Surrogate-model predictions

## zircon-type ZrSiO4, interstitial selenium diffusion, net charge 0
estimated HSE results
migration barrier: 0.42 eV

## monoclinic hafnia, La_Hf-Ni_i associate
surrogate HSE results
binding energy (La_Hf[1−] + Ni_i[1+] ⇌ (La_Hf-Ni_i)[0], energy released on pairing): 0.51 eV

## zincblende cadmium telluride, Ag_Cd-I_Te associate
surrogate HSE results
binding energy (Ag_Cd[1−] + I_Te[1+] ⇌ (Ag_Cd-I_Te)[0], energy released on pairing): 0.5 eV

## rocksalt magnesium oxide, interstitial chromium diffusion, net charge 0
estimated r²SCAN results
migration barrier: 0.54 eV

## zincblende boron arsenide, interstitial copper diffusion, doubly positive
estimated HSE results
migration barrier: 1.3 eV

## diamond (carbon), Sn_C-N_i associate
ML-estimated HSE results
binding energy (Sn_C[0] + N_i[1−] ⇌ (Sn_C-N_i)[1−], energy released on pairing): 0.69 eV

## zinc-blende GaAs in F-43m, Zr on Ga's site next to interstitial K
ML-predicted HSE results
binding energy (Zr_Ga[1+] + K_i[1+] + 2 e⁻ ⇌ (Zr_Ga-K_i)[0], energy released on pairing): -0.03 eV

## sinoite (disilicon dinitride oxide), Al_Si-Sn_Si associate
ML-estimated HSE results
remark: shallow levels aren't counted
ε(1+/0) − Ev: 0.07 eV

## β-Ga2O3 in C2/m, Cl on O's site next to Te on O's site
ML-predicted HSE results
remark: shallow levels aren't counted
ε(3+/1+) − Ev: 1.37 eV

## rutile titanium dioxide, interstitial copper diffusion, triply positive
ML-estimated HSE results
migration barrier: 0.5 eV

## zincblende zinc sulphide in F-43m, Be_Zn-Re_Zn associate
estimated HSE results
remark: shallow levels aren't counted
ε(0/1−) − Ev: 3.02 eV

## c-silicon, Pd_Si-C_i associate
ML-estimated HSE results
binding energy (p-type limit, EF = Ev, energy released on pairing): 1.04 eV